A fitted model's guesses (not simulated directly)

[an ML model of a dielectric-dependent hybrid + SOC] PbSnO3–La0.5Y0.5ScO3 heterointerface grown on PbSnO3(001) (remark: this method failed a lab check): conduction band discontinuity ΔEc (positive if higher in La0.5Y0.5ScO3) = 2.55 eV
[an ML model of a dielectric-dependent hybrid + SOC] SrHfO3–Sr0.5Pb0.5ZrO3 heterointerface grown on PbZr0.5Ti0.5O3(001) (remark: this method failed a lab check): conduction band discontinuity ΔEc (positive if higher in Sr0.5Pb0.5ZrO3) = -0.86 eV
[an ML model of a dielectric-dependent hybrid + SOC] Sr0.5Pb0.5ZrO3/PbHfO3 on KNbO3(001) (remark: this method failed a lab check): conduction band discontinuity ΔEc (positive if higher in PbHfO3) = -1.23 eV
[an ML model of a dielectric-dependent hybrid + SOC] β-(Al0.375Ga0.625)2O3–β-Al1.5In0.25Ga0.25O3 heterointerface grown on β-AlIn0.25Ga0.75O3(−201) (remark: this method failed a lab check): conduction band discontinuity ΔEc (positive if higher in β-Al1.5In0.25Ga0.25O3) = 0.44 eV
[an ML model of a dielectric-dependent hybrid + SOC] NaTa0.5Sb0.5O3–SrHfO3 heterointerface grown on BaHf0.25Ti0.75O3(001) (remark: this method failed a lab check): conduction band discontinuity ΔEc (positive if higher in SrHfO3) = 1.75 eV
[an ML model of a dielectric-dependent hybrid + SOC] BiAl0.5Sc0.5O3–KNb0.5Sb0.5O3 heterointerface grown on Ba0.5Pb0.5TiO3(001) (remark: this method failed a lab check): conduction band discontinuity ΔEc (positive if higher in KNb0.5Sb0.5O3) = 0.38 eV
[an ML model of a dielectric-dependent hybrid + SOC] PbHfO3–Ca0.5Pb0.5SnO3 heterointerface grown on YScO3(001) (remark: this method failed a lab check): conduction band discontinuity ΔEc (positive if higher in Ca0.5Pb0.5SnO3) = 0.14 eV
[an ML model of a dielectric-dependent hybrid + SOC] LaSc0.25Y0.75O3/YInO3 on BiSc0.25In0.75O3(001) (remark: this method failed a lab check): conduction band discontinuity ΔEc (positive if higher in YInO3) = -1.97 eV